Surrogate-model predictions

| formula | theory | work of separation [J/m²] |
|---|---|---|
| P-3m1 MgBe2N2(0001) on R-3m SmSI(0001) | estimated r2SCAN+rVV10 | 0.23 |
| R-3m SrNiF₆(11-20)/Fm-3m BaF₂(110) interface | estimated r2SCAN+rVV10 | 0.38 |
| P6₂22 NbSi₂(10-10)/Pm-3m HoRh(110) interface | estimated r2SCAN+rVV10 | 3.48 |
| Fm-3m Rh(100) on Pm-3m RuAl(100) | estimated r2SCAN+rVV10 | 4.95 |